Rough figures, taken from calculations and perturbed at random.

Our approximate HSE06+SOC estimate of the VBM of the first layer relative to the second layer for In0.375Al0.625As/InAs0.1875P0.8125 on InP(001) is 0.09 eV.
Approximate HSE06+SOC | the InGaP (68.75% In)–InP heterointerface on InP(110) | VBM of the first layer relative to the second layer | about 0.2 eV
The VBM of the first layer relative to the second layer that approximate HSE06+SOC assigns to the AlAsP (68.75% P)–InAlP (18.75% In) heterointerface on In0.1875Al0.8125P(001) is about 0.2 eV.
Approximate HSE06+SOC predicts the VBM of the first layer relative to the second layer for the GaSb–In0.5Al0.5As0.5625Sb0.4375 heterointerface on GaSb(001) to be 0.62 eV.
Evaluating the VBM of the first layer relative to the second layer for the In0.125Ga0.875P0.9375Sb0.0625–Ge heterointerface on GaAs(110) with approximate HSE06+SOC gives -0.7 eV.
